# Predictions of a model fitted to DFT for possibly hypothetical materials

ML-r2SCANh run on TiPbO3 (space group R3m) finished: electronic permittivity = 6.17
ML-r2SCAN+rVV10 run on RbCuIn2Te4 (space group I-4), (101) surface finished: surface energy = 0.36 J/m2
ML-r2SCAN run on Al8Cu3Ni (space group Pm-3m) finished: shear modulus = 65 GPa
ML-r2SCAN+rVV10 with HSE06 band edges run on R-3m Sb (01-15)/Pna2_1 ZnGeN2 (010) (remark: this method failed a lab check) finished: electron barrier = 1.27 eV
ML-HSE06 run on CaAgO2 (space group C2/m) finished: electronic permittivity = 7.35
ML-r2SCAN run on RhBi2 on 6H-SiC(0001) finished: interface energy = 1.16 J/m²
ML-r2SCAN run on MgBa2F6 (space group P2_1/c), at 300 K finished: isotopically pure lattice thermal conductivity = 1.18 W/(m K)
ML-HSE06 run on Sn3PdY2 (space group Pmn2_1) finished: predicted band gap = 0.00 eV
ML-r2SCAN run on K2HgSiSe4 (space group I-42m) finished: electronic permittivity by r2SCAN = 5.30
ML-r2SCAN run on SrO2H2 (space group P2_1/c) finished: shear modulus = 29.0 GPa
ML-r2SCAN run on BeCd2S3(100) surface (space group Imm2) finished: ionization potential = 6.40 eV
ML-r2SCAN run on Ni8CaSr7S16 (space group P-4) finished: shear modulus = 26.7 GPa
ML-r2SCAN+rVV10 run on C17H16HgO2S2 (space group P2_1) finished: electron effective mass = 4.0 m_e
ML-r2SCAN+U run on MgPoSnO4(101) surface (space group Imma), from the bulk band edges finished: ionization potential = 4.16 eV
ML-r2SCAN+rVV10 run on TiO2 (100) (rutile structure) with a Pd (001) overlayer (remark: this method failed a lab check) finished: work of separation = 0.92 J/m²
ML-r2SCAN+rVV10 with HSE06 band edges run on Y2Si2O7 (110) (thortveitite structure) with a Na (110) overlayer finished: electron barrier = 1.31 eV
ML-r2SCAN+D3 run on amorphous Ga12Ge13Te75 (at.%) (remark: a learned potential made the glass) finished: predicted gap without tail states = 0.94 eV
ML-r2SCAN+U run on MnCs6F8 (space group Fm-3m) finished: electron effective mass = 0.50 m_e
ML-r2SCAN+rVV10 run on CrTeI7 (space group P3m1) finished: predicted band gap = 1.05 eV
ML-r2SCANh run on Ta2PaBa2Rb2O11 (space group P2_1) finished: static dielectric constant = 23.4
ML-r2SCAN+rVV10 with HSE06 band edges run on ZnIn2TeSe3 (space group P1), Cu on Zn's site, in the growth that favours it most (remark: further charges may be stable) finished: formation energy with Fermi level in mid gap = 0.36 eV
ML-r2SCAN run on HfO2/largely disordered Al3La interface, with 2 interfacial O atoms per nm² (remark: a learned potential made the glass; this method failed a lab check) finished: effective work function = 3.44 eV
ML-HSE06 run on PbB4O7(100) surface (space group Pmn2_1), from the bulk band edges finished: ionization potential = 6.20 eV
ML-r2SCAN+rVV10 run on bilayer of HfSe3 (remark: this method failed a lab check) finished: work of separation = 0.339 J/m²
ML-r2SCAN run on Sc5PBr4(310) surface (space group I4/m) finished: work function = 2.96 eV
ML-r2SCAN+rVV10 run on amorphous SiO2–P2O5–Y2O3 (93.6 mol% SiO2, 4.3 mol% P2O5, 2.1 mol% Y2O3) (remark: a learned potential made the glass) finished: density = 2.35 g/cm³
ML-r2SCAN+rVV10 run on monolayer MoSe2 on VN(100) finished: unrelaxed work of separation = 0.61 J/m²
ML-r2SCAN with HSE06 band edges run on Ag2ErTbSe4 (space group Cmm2), zirconium incorporated on the terbium sublattice, in the growth that favours it most (remark: further charges may be stable) finished: formation energy with Fermi level in mid gap = 0.98 eV
ML-r2SCAN run on CdCa4O5(010) surface (space group C2/m) finished: ionization potential = 4.16 eV
ML-r2SCAN run on Hf7Be2O16 (space group Fm-3m) finished: electron effective mass = 1.12 m_e
ML-r2SCAN+rVV10 run on Fm-3m Pb (111) on a C2/c BiVO4 (010) substrate (remark: this method failed a lab check) finished: work of separation = 0.52 J/m²
ML-HSE06 run on K2PbSe2O8(11-20) surface (space group R-3m), from the bulk band edges finished: ionization potential = 8.00 eV